Surrogate-model predictions

hexagonal BaAg₅(10-10)/rhombohedral RbNdSe₂(0001) interface by ML-r2SCAN+rVV10 (remark: this method failed a lab check: work of separation) => work of separation W_sep 0.46 J m-2
P63/mmc Ti3SiC2(0001) on P63/mmc Ru(10-10) by ML-r2SCAN+rVV10 => work of separation W_sep 5.61 J m-2
orthorhombic Nb₂C(100)/rhombohedral MgCN₂(01-12) interface by ML-r2SCAN+rVV10 (remark: this method failed a lab check: work of separation) => work of separation W_sep 1.31 J m-2
tetragonal ZrAl₃(001)/cubic RuAl(100) interface by ML-r2SCAN+rVV10 => work of separation W_sep 6.03 J m-2
cubic Cu(110)/hexagonal NbAu₂(11-20) interface by ML-r2SCAN+rVV10 => work of separation W_sep 3.54 J m-2
tetragonal CuAl₂(110)/tetragonal FePt(001) interface by ML-r2SCAN+rVV10 => work of separation W_sep 4.72 J m-2
cubic TbHg(100)/cubic C(110) interface by ML-r2SCAN+rVV10 (remark: this method failed a lab check: work of separation) => work of separation W_sep 4.39 J m-2
Nb(110) coating on bismite-type Bi₂O₃(010) by ML-r2SCAN+rVV10 (remark: this method failed a lab check: a work of adhesion's change between two substrates) => work of separation W_sep 2.14 J m-2
Im-3m W(110) on F-43m ScNiSb(110) by ML-r2SCAN+rVV10 (remark: this method failed a lab check: work of separation) => work of separation W_sep 3.75 J m-2
hexagonal AlB₂(10-11)/cubic BaZrO₃(100) interface by ML-r2SCAN+rVV10 (remark: this method failed a lab check: work of separation) => work of separation W_sep 1.3 J m-2
orthorhombic Sb₂Se₃(100)/TiO₂(112) (I4₁/amd) interface by ML-r2SCAN+rVV10 => work of separation W_sep 0.26 J m-2
rhombohedral HgIn(01-12)/trigonal SrSb₂O₆(11-20) interface by ML-r2SCAN+rVV10 (remark: this method failed a lab check: work of separation) => work of separation W_sep 1.16 J m-2
orthorhombic TiB(101)/monoclinic Ga₄GeO₈(20-1) interface by ML-r2SCAN+rVV10 (remark: this method failed a lab check: work of separation) => work of separation W_sep 2.95 J m-2
rhombohedral GaGeTe(0001)/cubic SnF₃(111) interface by ML-r2SCAN+rVV10 => work of separation W_sep 0.17 J m-2
P63/mmc LiO(11-20) on Pm-3m K3AuO(110) by ML-r2SCAN+rVV10 => work of separation W_sep 1.18 J m-2
hexagonal Ti₃SiC₂(0001)/cubic NbRh₃(111) interface by ML-r2SCAN+rVV10 => work of separation W_sep 5.12 J m-2